# Properties predicted by machine learning for known or invented materials

lanthanum tungsten nitride (LaWN3) in Ama2 / ML-r2SCAN / elastic constant (C12) 106 GPa
AgCoTa in F-43m / ML-r2SCAN / elastic constant (C12) 135 GPa
CaMgIr2Ga2 in P-3m1 / ML-r2SCAN / elastic constant (C12) 92 GPa
Sr2Ir2Mg in Immm / ML-r2SCAN / elastic constant (C12) 60 GPa